- Ti2CoLaHf2 (Pm): ML-r²SCAN cohesive energy 5.13 eV/atom
- Sr3CdO4 (P-3m1): ML-r2SCAN+rVV10 cohesive energy 4.91 eV/atom
- InGeBi (Pm): ML-r2SCAN+rVV10 cohesive energy 3.01 eV/atom
- GeRu3Al2 (P-3m1): ML-r²SCAN cohesive energy 5.63 eV/atom
- In9AgTe4S10 (P1): ML-r2SCAN+rVV10 cohesive energy 3.39 eV/atom
- RhIrO3 (Imm2): ML-r²SCAN cohesive energy 5.02 eV/atom
- P5As3S3 (Cc): ML-r2SCAN+rVV10 cohesive energy 3.36 eV/atom
- Sc3Ti3NbGa6 (R-3m): ML-r²SCAN cohesive energy 4.35 eV/atom